Machine-learning estimates for real and hypothetical materials (not first-principles results)

## Pa-3 CuS2(110) on R-3 BiI3(01-12)
ML-r2SCAN+rVV10 results
remark: this method failed a lab check
interface separation energy: 0.35 J m-2

## Ba4VN (P2/m)
ML-r2SCAN+rVV10 results
ΔHf: -0.32 eV/atom

## Ag2CuAsO4 (P1), La_Ag center, in the growth that favours it most
ML-r2SCAN with HSE06 band edges results
remark: further charges may be stable
E_form (EF at midgap): 2.63 eV

## Ba6Ra18Sr7MnO32 (Pmm2)
ML-r²SCAN results
electron effective mass: 0.56 m_e

## K3NbO4 (010) (P2/c)
ML-r2SCAN+rVV10 results
VBM depth below vacuum: 3.47 eV

## W5Si3 contact to Si(111), with segregated Ti
ML-r2SCAN with HSE06 band edges results
remark: this method failed a lab check
electron barrier height: 0.45 eV

## Ca3InFe3O6(AsO4)2 (Cmcm)
ML-PBEsol results
compression modulus: 113 GPa

## ordered Ba0.75Ca0.25TlO3 (C2)
ML-r²SCAN results
ΔHf: -1.61 eV/atom

## Ga(010)–HfGeO4(112) interface
ML-r2SCAN+rVV10 with HSE06 band edges results
electron barrier height: 2.51 eV

## amorphous C24Si54H22 at 1.773 g/cm³
ML-r2SCAN+rVV10 results
remark: a learned potential made the glass
energy of formation ΔEf: 0.25 eV/atom

## K2ThRe2N6 (C2/m)
ML-r²SCAN results
ΔHf: -0.68 eV/atom

## K2Pd2Sn (I4/mmm)
ML-r2SCAN+rVV10 results
elastic shear modulus: 10.7 GPa